orthorhombic Co$_{47}$As$_{16}$Sn (Fmm2, No. 42) was studied in ML-r²SCAN, where its cohesive energy equals 4.3 eV/atom. hexagonal aluminum bismuth bromide (AlBi7Br24) (P63/m) was studied in ML-r2SCAN+rVV10, where its cohesive energy equals 2.7 eV/atom.